Values estimated by a neural network for materials that may not exist (not calculations)

formula, symmetry, system, method, remark, result
MgBaSn2P4, I-4, "P vacancy, in the growth that favours it most", ML-r²SCAN with HSE06 band edges, further charges may be stable, formation energy with the Fermi level at midgap 1.4 eV
CaSc2TiO6, R3, "Zr on Sc's site, in the growth that favours it most", ML-r²SCAN with HSE06 band edges, further charges may be stable, formation energy with the Fermi level at midgap -1.4 eV
Y3Ga5O12, Ia-3d, interstitial H, "an ML model of the study of a defect (r²SCAN, against HSE06's band edges)", further charges may be stable, ΔHf of the defect at EF = E_VBM + Eg/2 in its most favorable growth limit 0.6 eV
CaMg(InO3)F, P-6, "In vacancy, in the growth that favours it most", ML-r²SCAN with HSE06 band edges, further charges may be stable, formation energy with the Fermi level at midgap 4.3 eV